| crystal | theory | remark | Schottky barrier height for electrons [eV] |
|---|---|---|---|
| Pm3̄m YPt₃ (110) on Cmm2 V₂MoO₈ (010) | ML-r²SCAN+rVV10 with HSE06 band edges | this method failed a lab check | -0.15 |